# Surrogate-model predictions for known or invented materials (not simulated directly)

[ML-DFT-r2SCAN] LaCdB4 in No. 139: plasma frequency = 3.60 eV